# Approximate values from a learned model for real and hypothetical materials (not calculations)

[ML-r2SCAN+rVV10] tetragonal CuSbAs2 in I-42d, neutral V_As, As-rich: formation energy = 1.00 eV
[ML-HSEsol] AsN4 in Cmc21 (remark: without LO-TO splitting): highest zone-center phonon frequency = 2459 cm⁻¹
[ML-r2SCAN meta-GGA] (110) Hg2CuTi-type Mn2NiAl surface: surface energy = 1.74 J/m²
[ML-HSE06 hybrid DFT] monoclinic MgAlO(AsO4) in P21/c: electronic permittivity = 2.63
[ML-HSE06 hybrid DFT] Ra6SeS5 in C2/m: electronic permittivity = 4.33
[ML-r2SCAN+rVV10] tetragonal MgGeN2 in P-4m2: shear modulus = 89 GPa
[ML-r2SCAN meta-GGA] tetragonal MgPd4In3 in I4/mmm: plasma frequency = 7.32 eV
[ML-r2SCAN meta-GGA] TiAl2/6H-SiC(000-1): interface energy = 1.59 J/m²
[ML-r2SCAN+rVV10 with HSE06 band edges] PrOBr(001) grown on Cu2CdSnTe4(101) (remark: 4f levels left out): valence offset (film less substrate) = -2.63 eV
[ML-r2SCAN+rVV10 with HSE06 band edges] film of TmMg(100) on SrAgP(10-14), fit 2 (remark: this method failed a lab check; 4f levels left out): electron barrier = 0.58 eV
[ML-r2SCAN meta-GGA] Pd in Fm-3m, dilute P solute: heat of solution from its element = -0.94 eV
[ML-r2SCAN+D3] amorphous Sb8Ge26S66 (remark: a learned potential made the glass): predicted gap without tail states = 2.29 eV
[ML-r2SCAN+U] Bi2MnSnO6 in R3: bulk modulus = 85 GPa
[an ML model of a dielectric-dependent hybrid + SOC] BaTiO3/NaSbO3 heterostructure, coherently strained to (001)-oriented LSAT (remark: this method failed a lab check): hole barrier from the first layer into the second = 1.26 eV
[ML-r2SCAN+rVV10 with HSE06 band edges] monolayer InSe on AuIn2(111) (remark: this method failed a lab check): electron barrier = 0.20 eV
[ML-r2SCAN+rVV10] antimonene monolayer in contact with PdBi2: unrelaxed work of separation = 0.35 J/m²
[ML-r2SCAN meta-GGA] orthorhombic AgZnGaTe3 in C2221: shear modulus = 20.4 GPa
[ML-r2SCAN+rVV10] PtS2 monolayer in contact with Zr(10-10): unrelaxed work of separation = 6.50 J/m²
[ML-HSE06 + SOC] AlAs/In0.125Ga0.875As0.75P0.25 on GaAs(001) (remark: this method failed a lab check): hole barrier from the first layer into the second = -0.51 eV
[ML-r2SCAN with HSE06 band edges] Ni2Si/c-BN(001) (remark: this method failed a lab check): electron barrier = 3.32 eV
[ML-r2SCAN meta-GGA] CoSnF7 in P21, Co and Sn on each other's sites, charge: 0: energy to exchange two nearby atoms = 1.16 eV
[ML-r2SCAN with HSE06's shift] amorphous arsenic-antimony-tellurium (31 at.% As, 19 at.% Sb and 50 at.% Te) (remark: a learned potential made the glass; this method failed a lab check): predicted Tauc gap = 0.64 eV
[ML-r2SCAN with hybrid band edges] a-Sm2Be2O5 deposited on GaN (remark: a learned potential made the glass; this method failed a lab check; 4f levels left out): electron barrier = 1.78 eV
[ML-r2SCAN meta-GGA] orthorhombic V12CrSn3 in Pmmm: shear modulus = 70 GPa